Properties predicted by machine learning for materials that may not exist.

compound & space group & functional & Poisson ratio \\
\hline
ZrTeS & P3m1 & ML-r²SCAN+rVV10 & 0.227 \\
Ca8Ge2Zn & C2/m & ML-DFT-r2SCAN & 0.238 \\
Rb2PbV4O12 & P4/nbm & ML-DFT-r2SCAN & 0.288 \\
Ba5Sn2N6 & P-1 & ML-DFT-r2SCAN & 0.328 \\
MgRh3Si7 & R-3c & ML-DFT-r2SCAN & 0.296 \\
CaSi(PO4)2 & C2/m & ML-DFT-r2SCAN & 0.203 \\
Sc4HfSb5 & P4/mmm & ML-DFT-r2SCAN & 0.261 \\
(C2H10Tc2)Br2 & C2/m & ML-r²SCAN+rVV10 & 0.280 \\
La4Y12In3Cu4Ni6Rh5 & R-3m & ML-DFT-r2SCAN & 0.346 \\
Mg2SeS & I-42d & ML-r²SCAN+rVV10 & 0.341 \\
La4Si2O & I4/mmm & ML-r²SCAN+rVV10 & 0.286 \\
SrLaSn2 & Amm2 & ML-DFT-r2SCAN & 0.240 \\
CaPd4Ge2 & P42/mnm & ML-DFT-r2SCAN & 0.359 \\
VCrB & Cmcm & ML-DFT-r2SCAN & 0.200 \\
Sr2Hf7O16 & R-3 & ML-DFT-r2SCAN & 0.289 \\
Sc4NiRh3 & Pmm2 & ML-DFT-r2SCAN & 0.348 \\
NaLaTe2 & R-3m & ML-r²SCAN+rVV10 & 0.252 \\
HfRh & Cmcm & ML-DFT-r2SCAN & 0.357 \\
Bi2SeS & R3m & ML-DFT-r2SCAN & 0.326 \\
Ba4Ru2Pt2O11 & P4/mmm & ML-DFT-r2SCAN & 0.304 \\
PbN4H8Br2 & P-1 & ML-r²SCAN+rVV10 & 0.323 \\
La4Ag3Ga2 & P31m & ML-DFT-r2SCAN & 0.343 \\
NaCaGaN2 & P2_1/c & ML-DFT-r2SCAN & 0.232 \\
Zr4Zn3Al & R-3m & ML-DFT-r2SCAN & 0.349 \\
Ag9Zn4 & P-43m & ML-DFT-r2SCAN & 0.359 \\
La4Bi4O11 & Pm & ML-r²SCAN+U & 0.318 \\
Y3Zr2Mg3 & Immm & ML-DFT-r2SCAN & 0.282 \\
RhIr3Ge4 & Pm & ML-DFT-r2SCAN & 0.333 \\
CsSrBiO3 & P213 & ML-DFT-r2SCAN & 0.319 \\
TiPdInZn & R3m & ML-DFT-r2SCAN & 0.376 \\
Nb5MoN6 & C2/m & ML-DFT-r2SCAN & 0.272 \\
Ca6MgAg & I4/mmm & ML-DFT-r2SCAN & 0.274 \\